Surrogate-model predictions for possibly hypothetical materials.

Crystal & Space group & Method & me* [m₀] \\
\hline
Li2SnSe3 & #12 & ML-DFT-r2SCAN & 0.56 \\